Predictions of a model fitted to DFT for possibly hypothetical materials (not simulated directly)

Ba₃Se₂Te [Immm, No. 71] by ML-r2SCAN+rVV10 shifted to the HSE06 gap => refractive index for 589 nm light polarised parallel to the c-axis 2.41
Zr₆Ni₁₈P₆RhN₄ [Pnma, No. 62] by ML-r²SCAN => mean-field estimate of the ordering temperature 36 K